Estimates from a network trained on simulations.

| Compound | Space group | System | Functional | Remark | Result |
|---|---|---|---|---|---|
| oxygen in copper at 700 K | - | - | ML-DFT-r2SCAN | - | grain-boundary segregation free energy ΔG$_{seg}$ -0.8 eV |
| Zr$_3$Sn$_4$Ga$_4$ | Immm | - | ML-DFT-r2SCAN | - | Drude plasma energy ħΩ_p 3.9 eV |
| K$_2$GeSi$_6$O$_{15}$ | Cc | - | ML-DFT-r2SCAN | - | bulk modulus K 54 GPa |
| Nb$_4$HSe$_8$ | P31m | - | ML-DFT-HSE06 | - | estimated energy band gap 0.0 eV |
| C$_{16}$H$_9$MnO$_6$ | P$\bar{3}$1m | Li-for-Mn substitution | ML-DFT-HSE06 | further charges may be stable | (0/-1) charge transition level above the VBM 0.9 eV |
| CdSe(100) [F$\bar{4}$3m] with a PdCu$_3$(100) [Pm$\bar{3}$m] overlayer | - | - | ML-r2SCAN+rVV10 with HSE06 band edges | this method failed a lab check | Schottky barrier to the conduction band 0.3 eV |
| SnSi$_2$As$_3$ | C2/m | (20$\bar{1}$) face | ML-r2SCAN+rVV10 | - | IP 5.2 eV |
| RbPrMnTe$_3$ | Pc | - | ML-r2SCAN+rVV10 | 4f levels left out | estimated energy band gap 1.6 eV |
| Ca$_7$Sr$_2$Zn$_4$Hf$_4$O$_{21}$ | Cmmm | - | ML-DFT-r2SCAN | - | formation energy from the elements -3.1 eV atom⁻¹ |
| Co2ScSn6Y | Immm, no. 71 | - | ML-DFT-r2SCAN | - | bulk modulus K 83 GPa |
| BiInO$_3$ | P31c | - | ML-r2SCAN+rVV10 | - | effective mass of electrons 0.7 m₀ |
| Zn$_{50}$Te$_{43}$Se$_7$ glass | - | - | ML-r2SCAN with HSE06's shift | a learned potential made the glass; this method failed a lab check | estimated Tauc optical gap 1.7 eV |
| Tl$_2$AsCl$_5$ | I4mm | - | ML-DFT-HSE06 | - | estimated energy band gap 3.8 eV |
| CeCr(AsO$_4$)$_2$ | P$\bar{3}$ | - | ML-DFT-HSE06 | - | estimated energy band gap 4.2 eV |
| NH$_4$LuCl$_4$ | C2/c | calculated at 300 K | ML-r2SCAN+rVV10 | - | phonon thermal conductivity of the isotopically pure crystal 1.0 W/mK |
| monolayer MoSSe (Se side down) on Ti2CCl2 | - | - | ML-r2SCAN+rVV10 | - | unrelaxed W$_{sep}$ 0.3 J/m^2 |
| W$_3$TeSe$_5$ | P$\bar{6}$2m | (10$\bar{1}$0) face, from the bulk band edges | ML-DFT-HSE06 | - | IP 5.1 eV |
| amorphous SiO2/HfO2 with an oxide layer of 75% Nd and 25% Tl | - | - | ML-DFT-r2SCAN | a learned potential made the glass; this method failed a lab check; the HfO2 is largely crystalline | threshold voltage shift -0.73 V |
| graphite/1L PdSe$_2$ contact | - | - | ML-r2SCAN+rVV10 | - | unrelaxed W$_{sep}$ 0.3 J/m^2 |
| K$_{15}$SrIn$_3$S$_{14}$ | Pbca | - | ML-G0W0 with spin-orbit coupling | - | estimated energy band gap 3.9 eV |
| Zr2Pd on c-BN(110) | - | - | ML-DFT-r2SCAN | - | interface energy 2.4 J/m^2 |
| TiB$_2$ | Cmcm | - | ML-DFT-r2SCAN | - | r2SCAN plasma frequency 3.9 eV |
| LaTe(100) [Fm$\bar{3}$m] with an InGaO$_3$(10$\bar{1}$2) [P6$_3$/mmc] overlayer | - | - | ML-r2SCAN+rVV10 | this method failed a lab check | work of separation (WoS) 2.1 J/m^2 |
| 53.8Al$_2$O$_3$-31.9SiO$_2$-14.3Y$_2$O$_3$ glass (mol%) | - | - | an ML model of a learned potential | - | volumetric mass density 3.2 g/cm^3 |
| ZrRuP$_2$ | P2/m | (101) face | ML-r2SCAN+rVV10 | - | workfunction 4.6 eV |
| CuAuSc$_2$Te$_4$ | I$\bar{4}$ | - | ML-r2SCAN and r2SCAN+rVV10 | - | ion-clamped dielectric constant 11 |
| Bi$_3$AuO$_6$ | C2/m | (111) face | ML-DFT-r2SCAN | - | IP 5.4 eV |
| AcS2 | Pnma | interstitial Li | ML-DFT-HSE06 | further charges may be stable | (+1/0) charge transition level above the VBM 1.6 eV |
| Cd$_3$Te$_2$Se | Cc | - | ML-DFT-r2SCAN | - | estimated energy band gap 1.1 eV |
| InGa$_3$Sb$_{12}$S$_{24}$ | P1 | - | ML-DFT-r2SCAN | - | r2SCAN high-frequency relative permittivity 9 |
| Bi$_{12}$SiO$_{20}$(100) [I23] with a Pt$_2$B(0001) [P6$_3$/mmc] overlayer | - | - | ML-r2SCAN+rVV10 with HSE06 band edges | this method failed a lab check | Schottky barrier to the conduction band 1.3 eV |
| RbLaO$_2$(0001) [R$\bar{3}$m]/CuInS$_2$(110) [I$\bar{4}$2d] | - | - | ML-r2SCAN+rVV10 with HSE06 band edges | - | valence-band offset (film minus the substrate) 0.5 eV |